According to ML-r2SCAN, a film of WIr on α-Ga₂O₃(0001) has an interface energy of 2.30 J/m². At the ML-r2SCAN+rVV10 level, two-layer TaFeTe₄ (remark: this method failed a lab check) shows a work of separation of 0.360 J/m². At the ML-r2SCAN+rVV10 with HSE06 band edges level, Sb₂Se₃(100) on K₂MgH₄(001) shows a valence offset (film less substrate) of -0.50 eV. According to ML-r2SCAN+rVV10, Au(001)/Nb-terminated 211 MAX-structured Nb₂AlC(0001) (remark: this method failed a lab check) has a work of separation of 4.33 J/m². At the ML-r2SCANh level, Cs₂Sr₁₂As₂Se₁₃ in P1 shows a predicted band gap of 1.99 eV. At the ML-r2SCAN level, Zr₂Al₅Si (zirconium aluminum silicide) in P4mm shows a predicted band gap of 0.00 eV. At the ML-r2SCAN level, a pair of Ti_Te and Te_Ti antisite defects in Ti(TeO₃)₂ in P2₁/c (charge: 0) shows an energy to exchange two nearby atoms of 2.50 eV. According to ML-r2SCAN, the (1 0 0) surface plane of Sr₂Pa₂O₇ (strontium protactinium oxide) in P2₁ has an ionization energy of 4.80 eV. At the ML-r2SCAN level, MgP (magnesium phosphide) in P4₂/mnm (remark: without LO-TO splitting) shows a top optical phonon of 448 cm-1. According to ML-r2SCAN+rVV10, Ag₄Te₂SeS₅ in Amm2 has a plasma frequency of 1.12 eV. At the ML-r2SCAN level, a film of ZrIr₂ on ZnO(0001̄) shows an interface energy of -1.66 J/m². At the ML-r2SCAN level, Zn₄V₂O₉ (zinc vanadium oxide) in P3̄c1 (at a temperature of 300 K) shows an isotopically pure lattice thermal conductivity of 2.39 W/(m K). At the ML-r2SCAN+rVV10 level, a film of AlGaN₂(110) [wurtzite (10-10)] on Si(100) (remark: this method failed a lab check) shows a work of separation of 2.27 J/m². At the ML-r2SCAN+rVV10 level, Rb2NaAgSe2 in Ibam shows a shear modulus of 12.2 GPa. According to ML-HSE06, the (235̄2) surface plane of Li₇PS₂ in R3̄ (from the bulk band edges) has an ionization energy of 3.80 eV. According to ML-r2SCAN+rVV10 with HSE06 band edges, monolayer Bi2Se3 on Rh(110) (remark: this method failed a lab check) has an electron barrier of -0.49 eV.